A fitted model's guesses for real and hypothetical materials (not simulated directly).

ML-DD-RSH-CAM run on Sr3Sb14 [P21/c], O on Sb's site (remark: further charges may be stable) finished: transition level ε(+1/0) measured from the VBM = 0.37 eV
ML-r²SCAN+rVV10 run on R-3m PtTe(0001) on Fd-3m Gd2Ti2O7(110) (remark: this method failed a lab check) finished: work of separation per unit area = 0.36 J/m^2
ML-r2SCAN run on ScHC5Se4 [C2/m], (001) surface finished: surface formation energy = 0.06 J/m^2
ML-r2SCAN run on TaZr5C5 [C2/m], (010) surface finished: surface formation energy = 1.70 J/m^2